compound & space group & system & method & remark & result \\
\hline
ScAs/3C-SiC(110) & - & - & ML-r2SCAN & - & interface energy 2.6 J/m² \\
InAlSb2 & P-4m2 & interstitial Al & ML-r2SCAN+rVV10 with HSE06 band edges & further charges may be stable & transition level above valence band (+1/0) 1.3 eV \\